Estimates from a network trained on simulations for real and hypothetical materials (not first-principles results):

1. NiHf on amorphous HfO2: ML-r2SCAN meta-GGA (remark: a learned potential made the glass) W_sep (unrelaxed) 3.5 J/m2
2. trigonal Zr4ONS2 [P-3m1, No. 164]: ML-r2SCAN meta-GGA bulk modulus K 172 GPa